Estimates for ideal, clean interfaces

Q: What does ML-estimated r²SCAN+rVV10 give for a film of cubic Mg2Si (110) on monoclinic Ga2Se3 (010)?
A: The work of separation per unit area is 0.97 J m⁻².

Q: What does ML-estimated r²SCAN+rVV10 give for a film of cubic Rh2P (111) on tetragonal CuGaSe2 (101) (remark: this method failed a lab check: work of separation)?
A: The work of separation per unit area is 1.29 J m⁻².

Task: estimate the ML-estimated r²SCAN+rVV10 result for a film of hexagonal CdBr2 (0001) on tetragonal Li2CN2 (101).
Answer: work of separation per unit area 0.27 J m⁻²

Task: estimate the ML-estimated r²SCAN+rVV10 result for a film of hexagonal Nb4AlC3 (0001) on tetragonal CuAlS2 (101) (remark: this method failed a lab check: work of separation).
Answer: work of separation per unit area 2.29 J m⁻²

Q: What does ML-estimated r²SCAN+rVV10 give for a film of cubic ZrRu (110) on cubic InSb (110) (remark: this method failed a lab check: work of separation)?
A: The work of separation per unit area is 2.11 J m⁻².

Task: estimate the ML-estimated r²SCAN+rVV10 result for Ag (001) on KCl (001) (rock salt structure) (remark: this method failed a lab check: a work of adhesion's change between two substrates).
Answer: interface separation energy 0.36 J m⁻²

Q: What does ML-estimated r²SCAN+rVV10 give for a film of orthorhombic SrSn (010) on tetragonal Ti5Se4 (110)?
A: The work of separation per unit area is 0.77 J m⁻².

Q: What does ML-estimated r²SCAN+rVV10 give for a film of cubic RhSi (111) on hexagonal ZnO (0001)A (remark: this method failed a lab check: work of separation)?
A: The work of separation per unit area is 3.46 J m⁻².

Q: What does ML-estimated r²SCAN+rVV10 give for Pm-3m SmRh(100) on Fm-3m NaCl(100) (remark: this method failed a lab check: work of separation)?
A: The work of separation per unit area is 0.62 J m⁻².

Q: What does ML-estimated r²SCAN+rVV10 give for a film of cubic SmRh (110) on orthorhombic FeSe2 (001) (remark: this method failed a lab check: work of separation)?
A: The work of separation per unit area is 2.22 J m⁻².

Q: What does ML-estimated r²SCAN+rVV10 give for Pm-3n Mo3Si(110) on R-3m KDyS2(10-14) (remark: this method failed a lab check: work of separation)?
A: The work of separation per unit area is 1.75 J m⁻².

Task: estimate the ML-estimated r²SCAN+rVV10 result for Fm-3m Co(111) on I4/mmm SnF4(001) (remark: this method failed a lab check: work of separation).
Answer: work of separation per unit area 0.56 J m⁻²

Task: estimate the ML-estimated r²SCAN+rVV10 result for P63/mmc Mg(0001) on P6/mmm HfB2(10-11).
Answer: work of separation per unit area 2.23 J m⁻²

Q: What does ML-estimated r²SCAN+rVV10 give for a film of TiSi2 (010) (Fddd) on triclinic Mg2V2O7 (001) (remark: this method failed a lab check: work of separation)?
A: The work of separation per unit area is 1.12 J m⁻².

Task: estimate the ML-estimated r²SCAN+rVV10 result for a film of cubic Ag (100) on cubic Sr3SnO (100).
Answer: work of separation per unit area 1.43 J m⁻²

Q: What does ML-estimated r²SCAN+rVV10 give for a film of orthorhombic SrSn (001) on hexagonal MoP (10-10)?
A: The work of separation per unit area is 1.56 J m⁻².